ML estimates for possibly hypothetical materials

[ML-r2SCAN+rVV10 with HSE06 band edges] single-layer ZrNCl contacted by Ag (111) (remark: this method failed a lab check): electron barrier = 0.12 eV
[ML-r2SCAN+rVV10 with HSE06 band edges] single-layer h-BN contacted by Tl (0001) (remark: this method failed a lab check): electron barrier = 2.17 eV